Neural-network predictions:

Calculations on the interchange of one Gd atom and one Mo atom in Gd₂Mo₂O₇ [No. 88] (charge: 0) with ML-r2SCAN+U yield an energy to exchange two nearby atoms of 2.5 eV.
Calculations on Cu and Al on each other's sites in Al2Cu2O5 [Pna21] (charge: 0) with ML-r2SCAN meta-GGA yield an energy to exchange two nearby atoms of 1.1 eV.
Calculations on the interchange of one Ge atom and one Sn atom in GeS₄Sn₃ [No. 160] (charge: 0) with ML-r2SCAN+rVV10 yield an energy to exchange two nearby atoms of -0.1 eV.
With ML-r2SCAN meta-GGA, we obtain for Ag and Sn on each other's sites in ThAgSn2 [I4/mmm] (charge: 0) an energy to exchange two nearby atoms of 1.0 eV.
Calculations on the interchange of one Sb atom and one Cu atom in Cu₃SbSn₂ [No. 194] (charge: 0) with ML-r2SCAN+rVV10 yield an energy to exchange two nearby atoms of 1.9 eV.
Calculations on the interchange of one Ru atom and one Y atom in Lu₂Pt₂Ru₁₂Y₃Zr₃ [No. 166] (charge: 0) with ML-r2SCAN meta-GGA yield an energy to exchange two nearby atoms of 2.3 eV.
With ML-r2SCAN meta-GGA, we obtain for Sr and P on each other's sites in SrP2O6 [Pbcn] (charge: 0) an energy to exchange two nearby atoms of 6.2 eV.
Calculations on Ba and Pt on each other's sites in BaPt5 [P6/mmm] (charge: 0) with ML-r2SCAN meta-GGA yield an energy to exchange two nearby atoms of 5.5 eV.